Surrogate-model predictions

1. LaRh(010)/CaMg2Sb2(0001) stack: surrogate r²SCAN+rVV10 (remark: this method failed a lab check: work of separation) work of separation W_sep 1.2 J m-2
2. P42/mnm SnO2(100) on Fm-3m BaS(100): surrogate r²SCAN+rVV10 work of separation W_sep 0.7 J m-2
3. hexagonal C(0001)/Pd13Te3(100) stack: surrogate r²SCAN+rVV10 work of separation W_sep 0.7 J m-2
4. Ru2B3(10-12)/Y3Ge5(010) stack: surrogate r²SCAN+rVV10 work of separation W_sep 3.4 J m-2
5. V(110)/W5Si3(110) stack: surrogate r²SCAN+rVV10 work of separation W_sep 5.3 J m-2
6. FePt(100)/Ti3AlC(100) stack: surrogate r²SCAN+rVV10 work of separation W_sep 4.2 J m-2
7. SrTl(110)/Nb3Pt(110) stack: surrogate r²SCAN+rVV10 work of separation W_sep 2.5 J m-2
8. P-6m2 MoP(10-11) on I4/mmm CaO2(001): surrogate r²SCAN+rVV10 (remark: this method failed a lab check: work of separation) work of separation W_sep 4.3 J m-2